Estimates for ideal, clean interfaces

Within ML-estimated r2SCAN+rVV10, P-6m2 WC(10-11) on Fddd TiGe2(111) is found to have a work of separation per unit area of 3.27 J m-2. CsCl-type thallium chloride (110) on top of cubic calcium telluride (100) was studied in ML-estimated r2SCAN+rVV10, where its work of separation per unit area equals 0.58 J m-2. cubic dysprosium dihydride (110) on top of rhombohedral boron subphosphide (10-11) was studied in ML-estimated r2SCAN+rVV10 (remark: this method failed a lab check: work of separation), where its work of separation per unit area equals 2.37 J m-2. rhombohedral SrSn2As2(0001) on top of cubic ZrRu(110) was studied in ML-estimated r2SCAN+rVV10, where its work of separation per unit area equals 1.87 J m-2. P4mm BaTiO3(100) on P4/nmm LaCuOS(102) was studied in ML-estimated r2SCAN+rVV10, where its work of separation per unit area equals 1.51 J m-2. Within ML-estimated r2SCAN+rVV10, CsCl-type LiTl(110) on top of cubic Ca3SnO(110) (remark: this method failed a lab check: work of separation) is found to have a work of separation per unit area of 0.91 J m-2. orthorhombic AuSn4(110) on top of rock-salt thorium monoselenide (100) was studied in ML-estimated r2SCAN+rVV10, where its work of separation per unit area equals 1.65 J m-2. Within ML-estimated r2SCAN+rVV10, Im-3m Ta(110) on R-3m RbSmS2(0001) (remark: this method failed a lab check: work of separation) is found to have a work of separation per unit area of 0.29 J m-2. Within ML-estimated r2SCAN+rVV10, the interface between niobium(110) and magnesium carbonate (10−14) (remark: this method failed a lab check: a work of adhesion's change between two substrates) is found to have an interface separation energy of 0.75 J m-2. monoclinic niobium diantimonide (10-1) on top of tetragonal MnIr(101) was studied in ML-estimated r2SCAN+rVV10, where its work of separation per unit area equals 2.19 J m-2. Within ML-estimated r2SCAN+rVV10, tetragonal Y2BiO2(103) on top of fluorite calcium fluoride (110) (remark: this method failed a lab check: work of separation) is found to have a work of separation per unit area of 0.87 J m-2. Within ML-estimated r2SCAN+rVV10, P21/m NbSe3(001) on Fd-3m Y2Ti2O7(110) (remark: this method failed a lab check: work of separation) is found to have a work of separation per unit area of 0.81 J m-2.